Estimates, from a fitted model

# ML-estimated band gap [electron-volts]; ML-estimated high-frequency dielectric constant; ML-estimated shear modulus [GPa]
Ba$_{0.94}$Zn$_{0.06}$Ag$_2$SnS$_4$ | 1.82 5.9 16.0
O24 P6 Sc7 (P$\bar{1}$) | 6.66 3.4 79
Mg0.87B0.13O2 | 5.60 2.6 58
Cs$_{0.58}$Rb$_{0.42}$Tb$_2$Ag$_3$Se$_5$ | 1.71 6.7 21.6
Rh1 Sn1 Ta1 | 1.37 16 75
TeBr2 | 1.91 6.3 7.5
Ba4 P2 Se1 | 1.22 7.5 18.9
Ag5 Pt2 S8 Tl1 | 1.11 10 14.8
Ag2 Hg1 Na2 S5 Si1 | 2.37 5.1 13.7
Gd$_{0.05}$Sm$_{0.95}$N (Fm$\bar{3}$m) | 1.25 11 96
Mo$_{0.26}$W$_{0.74}$S$_{1.62}$Se$_{0.38}$ | 1.95 12 40.8
K2 Sb2 Se5 | 1.54 7.1 9.3
Cu1 Er1 Eu1 Se3 | 1.78 7.2 27.8
C2 Na2 Rh1 | 1.40 8 22.7
TbCN2Cl0.25Br0.75 | 3.77 4.1 26.5
K8 Se6 Si1 | 2.64 3.5 8.1